Machine-learning estimates, not calculations

Q: What does ML-HSE06 give for Nb on Hf's site next to Ti on Hf's site in monoclinic HfO2 (P21/c) (remark: shallow levels aren't counted)?
A: The E(2-/-) - E_VBM is 4.77 eV.

Task: estimate the ML-estimated HSE06 result for boron at the silicon position paired with an interstitial fluorine atom in 4H-SiC (P6₃mc) (remark: shallow levels aren't counted).
Answer: E(2-/0) - E_VBM 2.16 eV

Q: What does ML-predicted HSE06 give for arsenic at the zirconium position paired with tin at the zirconium position in monoclinic ZrO₂ (P2₁/c) (remark: shallow levels aren't counted)?
A: The E(-/+) - E_VBM is 3.18 eV.

Task: estimate the ML-HSE06 result for germanium at the aluminum position paired with an interstitial beryllium atom in wurtzite AlN (P6₃mc) (remark: shallow levels aren't counted).
Answer: E(+/3+) - E_VBM 2.84 eV